Machine-learning estimates, not calculations

With ML-predicted r2SCAN+rVV10, we obtain for cubic Co₂MnSn(110) grown on cubic Au(110) a work of separation of 2.79 J/m².
With ML-predicted r2SCAN+rVV10, we obtain for Fm-3m NaBr(110) on P-3m1 SrMg2Sb2(0001) a work of separation of 0.43 J/m².
Calculations on P21/c Co2Al9(001) on Fm-3m MgO(100) with ML-predicted r2SCAN+rVV10 (remark: this method failed a lab check: work of separation) yield a work of separation of 1.31 J/m².
Calculations on cubic NdCd(111) grown on cubic Co₂FeAl(100) with ML-predicted r2SCAN+rVV10 yield a work of separation of 3.25 J/m².
Calculations on tetragonal Co₂B(211) grown on cubic HfN(100) with ML-predicted r2SCAN+rVV10 yield a work of separation of 3.5 J/m².
Calculations on cubic BaMoO₃(110) grown on cubic Ti₃InN(110) with ML-predicted r2SCAN+rVV10 yield a work of separation of 3.38 J/m².
With ML-predicted r2SCAN+rVV10, we obtain for tetragonal SnF₄(001) grown on tetragonal Ba₂ZrO₄(001) a work of separation of 0.42 J/m².
With ML-predicted r2SCAN+rVV10, we obtain for hexagonal Tm(101̄0) grown on cubic Ti₃AlC(100) a work of separation of 2.62 J/m².
Calculations on rhombohedral GeSb₂Te₄(0001) grown on trigonal CaI₂(0001) with ML-predicted r2SCAN+rVV10 yield a work of separation of 0.21 J/m².
With ML-predicted r2SCAN+rVV10, we obtain for hexagonal Ru(0001) grown on cubic ZnTe(110) (remark: this method failed a lab check: work of separation) a work of separation of 1.93 J/m².
Calculations on trigonal TiSe₂(0001) grown on orthorhombic Rb₂P₃(111) with ML-predicted r2SCAN+rVV10 (remark: this method failed a lab check: work of separation) yield a work of separation of 0.61 J/m².
Calculations on tetragonal YSi₂(001) grown on tetragonal Sr₂ZnN₂(001) with ML-predicted r2SCAN+rVV10 (remark: this method failed a lab check: work of separation) yield a work of separation of 1.83 J/m².